Estimates for ideal, clean interfaces

[ML-predicted r²SCAN+rVV10] P63/mmc Hf(10-11) on R-3m PdCoO2(01-12): interface separation energy = 4.44 J/m^2